RbAu(SO4)2 [C2/m]
functional: ML-r2SCAN
static dielectric constant: 6.11

Cr2(PO4)(OH)3 [No. 12]
functional: ML-r2SCAN
static dielectric constant: 7.3

Se3H3LiMnO6 [No. 198]
functional: ML-r²SCAN+U+rVV10 and HSE06
static dielectric constant: 6.37

BiInSnO6 [No. 102]
functional: ML-r2SCAN
static dielectric constant: 13.6